Estimates, from a fitted model

# ML-estimated Vickers hardness H_V [GPa]; ML-estimated enthalpy of formation [eV/atom]; ML-estimated average volume per atom [Å³/atom]
SrSn2: 1.7 -0.53 32
In4Ir2Dy2B: 4.8 -0.61 19.7
Ca0.3724Eu0.5586Mg2.061Al0.008: 1.5 -0.14 30
Ta0.73V0.27C: 32 -0.68 10.6
Ga0.06B0.94As: 18 -0.14 14.2
La0.99Gd0.01Ge5: 2.6 -0.34 21
Zr2Pt: 6.2 -0.8 20
Na0.9Li0.1C: 2.1 0.02 17.7
NiGe0.99Al0.01: 3.0 -0.30 13.4
Mg2MnN2: 7.5 -0.8 11.4
Bi3Pt: 2.2 -0.19 28
Ga4SiC4: 10 0.07 12.4
Ir4Mg3BaO12: 11 -1.8 11.2
ZnC4: 13 0.31 11.1
Fe2.71Nb0.29Ge: 7.5 -0.16 12.6
Ti2Al0.8Sn0.2C: 5.4 -0.76 14.0
Sn4Cu: 1.5 -0.04 24
TiGe1.88Al0.12: 6.2 -0.50 16.1
phosphorus(V) iodide (PI5): 0.68 -0.08 41
SrRu2Ge2: 5.0 -0.52 19.2
YbSr2: 0.36 -0.04 50
AsPd3Se2: 2.7 -0.36 18.1
Lu2SrC2O6: 4.8 -2.8 13.4
Ho1.5Pr0.5Sn2O7: 13 -2.9 12.8